To the reader: each result here is what a machine-learned model estimates the named functional would give, not a calculation or measurement. Some random noise has been added.

The surrogate hybrid DFT (HSE06) result for the binding energy (energy released on pairing) for neutral pair from neutral constituents of interstitial Na next to interstitial Na in β-Ga2O3 (C2/m) is 1.13 eV.
With exchange and correlation described by surrogate hybrid DFT (HSE06), the binding energy (positive if they attract) (between neutral defects) for the As–Pd complex (As_{Si}–Pd_{Si}) in zinc-blende Si0.5Ge0.5 (long-range-ordered alloy) is 1.4 eV.
Turning to La on Si's site next to interstitial Ni in diamond cubic Si (Fd-3m), the surrogate hybrid DFT (HSE06) binding energy of the complex (isolated defects minus complex) for neutral defects amounts to 2.1 eV.
The surrogate DFT (r2SCAN) segregation energy (dopant energy at the best interface site minus that inside the semiconductor) for an interstitial Ta atom at an interface site in the a-Ta₀.₈B₀.₂O₂.₃/Si₃Ge(001) stack (remark: an idealized interface; a learned potential made the glass) is about -0.3 eV.
For the relaxed work of separation (impurity left on the energetically preferred surface) of Pt(001)/NaTaO₃(120) with an amount of B equivalent to 0.20 ML between film and substrate (remark: not checked against measurements), surrogate DFT (r2SCAN) yields 0.8 J m⁻².
The surrogate hybrid DFT (HSE06) vacancy-dopant cluster binding energy (amount by which the neutral cluster lies below all its isolated neutral parts) for a vacancy decorated with two S and two C on adjacent substitutional sites in diamond cubic Si (Fd-3m) is about 6.9 eV.
The surrogate DFT (r2SCAN) functional places the segregation energy per dopant atom for the Sn_Si substitutional defect at the Si(111) face beneath a layer of YCu₂ (relaxed from COD 2310298) (remark: an idealized interface) at about -0.6 eV.
For Co(0001) in contact with tetragonal zirconia-type ZrO₂(101) across an interface containing P at 2/3 monolayer coverage (remark: this method failed a lab check: a work of adhesion's change between two substrates), the surrogate r2SCAN+rVV10 relaxed work of separation (cost per unit area of detaching the film, with the impurity on the more favourable face) is 0.5 J m⁻².
The surrogate hybrid DFT (HSE06) prediction for the binding energy E$_b$ (positive means attraction) for neutral pair from neutral constituents of the F–La complex (F$_{i}$–La$_{W}$) in 2H-WS$_2$ is 1.3 eV.
If surrogate hybrid DFT (HSE06) is used for a Li interstitial paired with a N interstitial in C-type Sc$_{2}$O$_{3}$, the resulting association energy (neutral defects, positive means attraction) is 3.90 eV.
System: a vacant site bordered by two S in substitutional positions in Ge after capturing one Cu atom in an interstitial position; functional: surrogate hybrid DFT (HSE06); sequential binding energy (energy with which the preformed neutral cluster holds one further neutral interstitial): 2.7 eV.
The short answer is that the surrogate hybrid DFT (HSE06) pair binding energy (positive = bound) for neutral pair from neutral constituents for a substitutional Mn impurity at the In site neighboring an In vacancy in cubic In2O3 is 2.1 eV.
Estimated binding energy E$_b$ for neutral defects (energy released on pairing) for nickel in an interstitial position complexed with a substitutional cobalt impurity (Ni$_{i}$–Co$_{Ge}$) in diamond-cubic Ge (surrogate hybrid DFT (HSE06)): 1.5 eV.
Density functional theory with surrogate hybrid DFT (HSE06) puts the binding energy Eb (neutral pair from neutral constituents, positive means attraction) for a H–Mn defect pair (H_{O}–Mn_{i}) in hexagonal La2O3 (P-3m1) at 3.35 eV.
Question: For a dopant-vacancy complex of composition BeSiV in α-germanium, what is the total binding energy (energy released on assembling the neutral cluster from isolated neutral defects) in surrogate hybrid DFT (HSE06)? Answer: 0.6 eV.
